Properties predicted by machine learning:

[ML-HSE06] NiIn2O5 (C2/m): electronic permittivity = 5.35
[ML-r²SCANh] SrY2(SeO3)4 (P-1): electronic permittivity = 3.07
[ML-HSE06] Mg3 S1 Se2 (#9): electronic permittivity = 4.07
[ML-HSE06] F1 Na1 (#225): electronic permittivity = 1.86
[ML-r²SCAN and r²SCAN+rVV10] Cl6 O1 Sr4 (#186): electronic permittivity = 2.97
[ML-HSE06] LaCd2NiC6N7 (C2/m): electronic permittivity = 3.39
[ML-HSE06, on the structure from r²SCAN+U] Ba5 La8 Mn4 O21 (#2): electronic permittivity in HSE06 = 4.16
[ML-r2SCAN] PtF4 (Fdd2): electronic permittivity = 3.45
[ML-HSE06] Ca1 O5 Ti2 (#15): electronic permittivity = 4.68
[ML-r2SCAN] Bi1 K1 O12 P4 (#4): electronic permittivity by r2SCAN = 2.75
[ML-r²SCAN and r²SCAN+rVV10] Ba1 Br6 Th1 (#51): electronic permittivity = 4.12
[ML-HSE06] H1 Re3 Se4 (#2): electronic permittivity = 9.3
[ML-HSE06] Mg1 O5 Si2 (#13): electronic permittivity = 2.37
[ML-HSE06] Mg2La3Si3O12F (P21): electronic permittivity = 3.08
[ML-HSE06] Cu2 F6 Zn1 (#12): electronic permittivity = 2.42
[ML-HSE06] TlSn2Cl5 (I4/mcm): electronic permittivity = 4.56